Estimates for ideal, clean interfaces

According to ML-estimated r²SCAN+rVV10, HoHg (111) (Pm-3m) grown on IrSi (011) (Pnma) has a work per unit area to separate the interface into two free surfaces of 3.13 J/m^2.

According to ML-estimated r²SCAN+rVV10, P-6m2 TaN(10-10) on Im-3m Li(110) has a work per unit area to separate the interface into two free surfaces of 2.12 J/m^2.

At the ML-estimated r²SCAN+rVV10 level, NbAs (001) (I4_1md) grown on ScNi2 (111) (Fd-3m) shows a work per unit area to separate the interface into two free surfaces of 4.3 J/m^2.

At the ML-estimated r²SCAN+rVV10 level, TaN (10-10) (P-6m2) grown on Mo2N (001) (I4_1/amd) shows a work per unit area to separate the interface into two free surfaces of 4.34 J/m^2.